# Values estimated by a neural network for materials that may not exist

ML-r²SCAN gives the (10-13) surface plane of AuCsH3Rb (No. 194) an ionization potential of 3.50 eV.
ML-HSE06 gives GeO3Rb2 (No. 20) an E_f of -1.76 eV/atom.
ML-r²SCAN predicts that Ca2La4PdSe12Zr (No. 143) has a me* of 2.9 m0.
ML-r²SCAN predicts that the interface between crystalline TaZrC2 and a-ZrO2 (remark: a learned potential made the glass) has an unrelaxed interfacial separation energy per unit area of 2.06 J m⁻².
ML-HSE06, on the structure from r²SCAN gives AlBa3N3 (No. 176) an ion-clamped dielectric constant from the HSE06 hybrid functional of 5.72.
ML-r²SCAN predicts that FeO12Pu6 (No. 191) has an E_f of -3.28 eV/atom.
ML-HSE06 predicts that a Li-on-Ca substitution in calcium tetrafluoroborate (No. 12) (remark: further charges may be stable) has a (-/0) acceptor level above the valence band of 1.61 eV.
ML-HSE06 + SOC gives CdSe/MgSe0.3125Te0.6875 on a (001) ZnTe substrate (remark: this method failed a lab check) a conduction band step from CdSe to MgSe0.3125Te0.6875 of 1.53 eV.
ML-r²SCAN with hybrid band edges gives amorphous Ta0.7Ca0.3O2.05 on SiGe (remark: a learned potential made the glass; this method failed a lab check) a conduction-edge offset (Ta0.7Ca0.3O2.05 relative to SiGe) of 1.43 eV.
ML-r²SCAN with HSE06 band edges predicts that a Zr antisite on the Bi site in Bi2O11Zr4 (No. 15) (in the growth that favours it most) (remark: further charges may be stable) has a defect formation energy E^f for a mid-gap Fermi level of 0.93 eV.
ML-r²SCAN+rVV10 with HSE06 band edges predicts that the Ca4Bi2O(001)/tetragonal BaTiO3(110) heterointerface has a valence band step from BaTiO3 to Ca4Bi2O of 3.75 eV.
ML-r²SCAN predicts that a neutral Zr vacancy in ZrAu2Pd (Fm-3m) (Zr-rich) has a defect formation enthalpy ΔHf of 2.11 eV.
ML-r²SCAN gives the (1 1 0) surface plane of KMnO6Pt2Rb2 (No. 36) an ionization potential of 2.55 eV.
ML-r²SCAN+rVV10 with HSE06 band edges predicts that F-43m ZnTe(110) on Fm-3m Ar(110) has a valence band step from Ar to ZnTe of 5.63 eV.
ML-r²SCAN predicts that the (10-13) surface plane of Ga3Mo (No. 194) has a workfunction of 4.42 eV.
ML-r²SCAN+rVV10 with HSE06 band edges predicts that the CaSe(100)/Ba3V2O8(0001) heterointerface has a valence band step from Ba3V2O8 to CaSe of 2.97 eV.